LaSi–AlN(101̄0) interface by ML-r2SCAN meta-GGA => interfacial energy 1.62 J/m^2
hexagonal Co₂SbSe (space group P6̄m2), (112̄3) face by ML-r2SCAN+rVV10 => γ_surf 1.11 J/m^2
orthorhombic Ag₂SnTe₂S (space group Cmc2₁), Te-site N (NTe), defect formation energy minimized over growth conditions by ML-r2SCAN+rVV10 with HSE06 band edges (remark: further charges may be stable) => defect formation energy E^f for a mid-gap Fermi level 3.64 eV
tetragonal CaMgAl₃ (space group I4̄m2), (110) face by ML-r2SCAN meta-GGA => γ_surf 0.98 J/m^2
triclinic Ca₂Hf₃CdSi₃O₁₅ (space group P1̄), Ca interstitial migration, ion charge: 2, path: the easiest by ML-r2SCAN on a learned potential's paths => activation barrier for hopping 0.97 eV
non-crystalline Si₁₆.₆La₁₁.₃Al₉.₈O₅₇.₃N₅ by an ML model of a learned potential => mass density 3.89 g/cm3
trigonal CsCaInCl₆ (space group P312) by ML-r2SCAN+rVV10 => CBM effective mass 1.01 m0
rhombohedral Sr₃Cr₂S₆ (space group R3̄c) by ML-HSE06 hybrid DFT => predicted energy gap 2.30 eV
non-crystalline silicon-antimony-tellurium (7 at.% Si, 69 at.% Sb and 24 at.% Te) by ML-r2SCAN with HSE06's shift (remark: a learned potential made the glass; this method failed a lab check) => predicted optical band gap E_g from the Tauc plot 0.27 eV
tetragonal Nb₁₄InC₉N (space group I4/mmm) by ML-r2SCAN meta-GGA => average linear thermal expansion coefficient at 300 K 5.7 ppm/K
monoclinic Ba₆BiSb₂P (space group P2₁/c) by ML-r2SCAN+rVV10 => CBM effective mass 0.28 m0
rhombohedral Fr₃Er₂Sn₂Br₁₃ (space group R3̄c) by ML-r2SCAN+rVV10 => effective mass of holes 1.30 m0